{"compound": "AgCoZn2", "space_group": "I4/mmm, tetragonal", "method": "ML-r2SCAN", "rigidity modulus [GPa]": 44.9}
{"compound": "YMn2Ga5", "space_group": "I4/mmm", "method": "ML-r2SCAN", "room-temperature resistivity [μΩ cm]": 36.0}
{"compound": "KTaO3/SrZrO3 heterojunction on K0.5Na0.5NbO3(001)", "method": "an ML model of a dielectric-dependent hybrid + spin-orbit coupling", "remark": "this method failed a lab check", "valence band offset Ev(first layer) − Ev(second layer) [eV]": 0.18}
{"compound": "Sr4Y4ICl3O24", "space_group": "P-3m1, trigonal", "method": "an ML model of an optimally tuned hybrid with spin-orbit coupling", "estimated energy band gap [eV]": 5.61}
{"compound": "1L-HfSe2 supported on NbSe2", "method": "ML-r2SCAN+rVV10", "unrelaxed work of adhesion [J/m^2]": 0.26}
{"compound": "6H SiC(10-10)/tetragonal CuGaS2(103)", "method": "ML-r2SCAN+rVV10 with HSE06 band edges", "valence band offset Ev(film) − Ev(substrate) [eV]": -0.63}
{"compound": "Ag2MgSiTe4", "space_group": "I-42m, tetragonal", "system": "(102)-oriented surface", "method": "ML-r2SCAN+rVV10", "ionization potential [eV]": 5.36}
{"compound": "Re(0001)/α-silicon nitride-type Si3N4(0001)", "method": "ML-r2SCAN+rVV10 with HSE06 band edges", "Ec − EF at the interface [eV]": 3.95}
{"compound": "MnV4O5", "space_group": "Ibam, orthorhombic", "system": "(011)-oriented surface, from the bulk band edges", "method": "ML-HSE06", "ionization potential [eV]": 3.51}
{"compound": "hexagonal La10Si8O3(10-10)/hexagonal Tm(0001) interface, fit 2", "method": "ML-r2SCAN+rVV10", "remark": "this method failed a lab check", "work of separation [J/m^2]": 2.22}
{"compound": "MgZnSnO4", "space_group": "P4122, tetragonal", "method": "ML-DD-r2SCANH with spin-orbit coupling", "estimated energy band gap [eV]": 5.43}
{"compound": "C6H6Br2F2CuN4", "space_group": "P21/c, monoclinic", "method": "ML-r2SCAN+rVV10", "E_form [eV/atom]": -0.28}
{"compound": "Zn5CrAs3", "space_group": "C2/m, monoclinic", "method": "ML-r2SCAN", "estimated energy band gap [eV]": 0.00}
{"compound": "a-SiO2/a-HfO2 interface with Yb–Zr oxide interlayer (cation ratio 75:25)", "method": "ML-r2SCAN", "remark": "a learned potential made the glass; this method failed a lab check; the HfO2 is largely crystalline", "threshold voltage shift [V]": -0.199}
{"compound": "Hf2Zr6PaSn4C5", "space_group": "R-3", "method": "ML-r2SCAN", "E_form [eV/atom]": -0.83}
{"compound": "Rb2NaBi3F12", "space_group": "I41/a", "method": "ML-r2SCAN", "static k value": 16.8}
{"compound": "Ga4TiO8", "space_group": "C2/m, monoclinic", "system": "titanium self-interstitial (Ti_i), at the chemical potential limit most favorable to the defect", "method": "ML-r2SCAN with HSE06 band edges", "remark": "further charges may be stable", "midgap formation energy [eV]": -1.91}
{"compound": "MgZn4S5", "space_group": "P3m1", "system": "Gd on Zn's site", "method": "ML-r2SCAN with HSE06 band edges", "remark": "further charges may be stable; 4f levels left out", "E(0/1+) - E_VBM [eV]": 3.35}
{"compound": "Si2GeS2", "space_group": "Cm, monoclinic", "method": "ML-HSE06", "E_form [eV/atom]": -0.33}
{"compound": "Co2HgSnTe4", "space_group": "I-42m, tetragonal", "system": "pair of Co_Hg and Hg_Co antisite defects, charge: 0", "method": "ML-r2SCAN+rVV10", "energy cost of swapping two nearby atoms [eV]": 0.45}
{"compound": "Fe2Ir2O7", "space_group": "Fd-3m, cubic", "system": "pair of Fe_Ir and Ir_Fe antisite defects, charge: 0", "method": "ML-r2SCAN", "energy cost of swapping two nearby atoms [eV]": 1.23}
{"compound": "amorphous Sb44As16Se30S10", "method": "ML-r2SCAN with HSE06's shift", "remark": "a learned potential made the glass; this method failed a lab check", "estimated Tauc band gap [eV]": 0.77}
{"compound": "1:2 ordered perovskite Ba3MgTa2O9", "system": "zirconium substitutional on tantalum (Zr_Ta), at the chemical potential limit most favorable to the defect", "method": "ML-r2SCAN with HSE06 band edges", "remark": "further charges may be stable", "midgap formation energy [eV]": -0.51}
{"compound": "AgBi3GeO7", "space_group": "P63, hexagonal", "system": "(11-20)-oriented surface", "method": "ML-r2SCAN", "ionization potential [eV]": 4.98}
{"compound": "Lu(SH)3", "space_group": "P63/m, hexagonal", "method": "ML-HSE06", "optical dielectric constant": 4.35}
{"compound": "Sr5As2OS", "space_group": "P4/mmm", "system": "neutral O vacancy, O-rich", "method": "ML-r2SCAN", "formation energy [eV]": 6.51}
{"compound": "Ti3NbMo", "space_group": "C2/m", "method": "ML-r2SCAN", "incompressibility [GPa]": 144}
{"compound": "CaSnO3/Sr0.5Pb0.5TiO3 heterojunction on SrZr0.75Ti0.25O3(001)", "method": "an ML model of a dielectric-dependent hybrid + spin-orbit coupling", "remark": "this method failed a lab check", "valence band offset Ev(first layer) − Ev(second layer) [eV]": -1.70}
{"compound": "cubic ScB12(111)/rhombohedral LiNbO3(11-20) interface", "method": "ML-r2SCAN+rVV10", "remark": "this method failed a lab check", "work of separation [J/m^2]": 2.31}
{"compound": "CrPtGa2", "space_group": "Fm-3m, cubic", "method": "ML-r2SCAN", "E_form [eV/atom]": -0.36}
{"compound": "1L-MoSSe (Se side down) supported on Ir(110)", "method": "ML-r2SCAN+rVV10 with HSE06 band edges", "remark": "this method failed a lab check", "Ec − EF at the interface [eV]": 0.99}
{"compound": "1L-GaTe supported on Mg(0001)", "method": "ML-r2SCAN+rVV10 with HSE06 band edges", "remark": "this method failed a lab check", "Ec − EF at the interface [eV]": 0.44}